{"compound": "1L-arsenene on a Tl(101̄0) electrode", "method": "ML-r2SCAN+rVV10", "unrelaxed work of adhesion [J m⁻²]": 0.42}
{"compound": "Sc4Pt7Ga6", "space_group": "Im-3m", "system": "(100) surface", "method": "ML-r2SCAN", "surface energy per unit area [J m⁻²]": 1.77}
{"compound": "TaNbS", "space_group": "P4/nmm", "method": "ML-r2SCAN", "elastic shear modulus [GPa]": 54}
{"compound": "amorphous HfO₂ with a crystalline PbRu metal gate, with 4.5 O/nm² at the interface", "method": "ML-r2SCAN", "remark": "a learned potential made the glass", "unrelaxed W_sep [J m⁻²]": 1.90}
{"compound": "Co₄₅Ag₁₅N₈", "space_group": "P3̄m1, #164", "method": "ML-r2SCAN", "E_f [eV/atom]": 0.11}
{"compound": "Ta₂C(0001)/Ba₂Bi₂O₅(100) stack", "method": "ML-r2SCAN+rVV10", "remark": "this method failed a lab check", "work of separation (WoS) [J m⁻²]": 2.56}
{"compound": "Ge₀.₁₈As₀.₂Sb₀.₃₇S₀.₂₅ glass", "method": "an ML model of a learned potential", "density [g/cm3]": 4.82}
{"compound": "Sr5In4Ga6F40", "space_group": "P-3m1", "method": "ML-r2SCAN+rVV10", "effective mass of holes [m0]": 19.0}
{"compound": "1L-ZrNCl on a Sb(011̄2) electrode", "method": "ML-r2SCAN+rVV10", "unrelaxed work of adhesion [J m⁻²]": 0.27}
{"compound": "BaIr₂In₉(112̄1) surface", "space_group": "P6/mmm, #191", "method": "ML-r2SCAN", "surface energy per unit area [J m⁻²]": 0.78}
{"compound": "CdZnTe₂(100) [zincblende (110)]/HfS₂(0001) stack", "method": "ML-r2SCAN+rVV10", "remark": "this method failed a lab check", "work of separation (WoS) [J m⁻²]": 0.20}
{"compound": "Ge₀.₁₃Si₀.₂₁Se₀.₂₃S₀.₄₃ glass", "method": "an ML model of a learned potential", "density [g/cm3]": 2.40}
{"compound": "ZnTa₂N₄", "space_group": "I4̄2d, #122", "method": "ML-r2SCAN", "E_f [eV/atom]": -0.83}
{"compound": "Pb₃Te₄", "space_group": "R3̄m, #166", "system": "Pb_Te–Te_Pb double antisite, charge: 0", "method": "ML-r2SCAN", "E_f (close antisite pair) [eV]": 0.74}
{"compound": "SmS₂ (samarium disulfide)", "space_group": "P4/nmm, #129", "method": "ML-HSE06", "remark": "4f levels left out", "estimated energy band gap [eV]": 0.00}
{"compound": "MgAl₅SbSe₃S₂", "space_group": "P1, #1", "method": "an ML model of an optimally tuned hybrid with spin-orbit coupling", "estimated energy band gap [eV]": 2.67}
{"compound": "amorphous Pr₀.₇Be₀.₃O₁.₃₅/GaN heterojunction", "method": "ML-r2SCAN with hybrid band edges", "remark": "a learned potential made the glass; this method failed a lab check; 4f levels left out", "conduction-band offset ΔEc (Pr₀.₇Be₀.₃O₁.₃₅ relative to GaN) [eV]": 1.65}
{"compound": "Li2MgSiO4", "space_group": "Pc", "method": "ML-r2SCAN", "conduction-band effective mass [m0]": 0.52}
{"compound": "Si₀.₈Al₀.₁₃P₀.₀₇O₁.₉₇ glass", "method": "ML-r2SCAN+rVV10", "remark": "a learned potential made the glass", "formation energy per atom [eV/atom]": -2.94}
{"compound": "Au₂ZnAl₂", "space_group": "P6₃/mmc, #194", "method": "ML-r2SCAN", "plasma energy ħω_p [eV]": 6.86}
{"compound": "InBS₃(1 0 1) surface", "space_group": "Cc, #9", "method": "ML-r2SCAN", "E_vac − E_VBM [eV]": 6.29}
{"compound": "SbBaSe2", "space_group": "P4/mmm", "system": "(100) surface", "method": "ML-r2SCAN+rVV10", "surface energy per unit area [J m⁻²]": 0.34}
{"compound": "YbIn₆Pb₂Cl₁₂", "space_group": "Pm, #6", "method": "ML-r2SCAN+rVV10 and HSE06", "clamped-ion dielectric permittivity ε(∞)": 4.69}
{"compound": "In₀.₄₃₇₅Ga₀.₅₆₂₅As₀.₂₅P₀.₇₅/InP heterostructure, coherently strained to (110)-oriented GaAs", "method": "ML-HSE06+SOC", "remark": "this method failed a lab check", "conduction band discontinuity ΔEc (positive if higher in InP) [eV]": -0.20}
{"compound": "Si₀.₃₈La₀.₂₃Zr₀.₂Al₀.₁₉O₁.₇₉ glass", "method": "ML-r2SCAN+rVV10", "remark": "a learned potential made the glass", "density [g/cm3]": 4.17}
{"compound": "TaYBOxNy glass (Ta:Y:B = 44:35:21, O:N = 57:43)", "method": "ML-r2SCAN with HSE06's shift", "remark": "a learned potential made the glass; this method failed a lab check", "estimated Tauc optical gap [eV]": 3.50}
{"compound": "amorphous La47Si35Sc18 oxynitride with 19% N", "method": "ML-HSE06", "remark": "a learned potential made the glass", "estimated Eg including tail states [eV]": 4.29}
{"compound": "InCa(N₃)₃·H₂O", "space_group": "P1̄, #2", "method": "ML-r2SCAN", "remark": "without LO-TO splitting", "top zone-centre optical mode [cm^-1]": 3505}
{"compound": "ScAl₇O₁₂", "space_group": "R3̄, #148", "system": "neutral O vacancy, O-rich", "method": "ML-r2SCAN", "formation energy E_f [eV]": 7.11}
{"compound": "ZrMgOxNy glass (Zr:Mg = 73:27, O:N = 72:28)", "method": "ML-r2SCAN", "remark": "a learned potential made the glass", "total dielectric constant (electronic + ionic)": 23.7}
{"compound": "CaLa₅Al₃(101̄1) surface", "space_group": "P6̄2m, #189", "method": "ML-r2SCAN", "vacuum work function [eV]": 2.82}
{"compound": "La₆Se₃S₃N₂", "space_group": "Cmmm, #65", "method": "ML-r2SCAN and r2SCAN+rVV10", "total (electronic + ionic) dielectric constant": 18.6}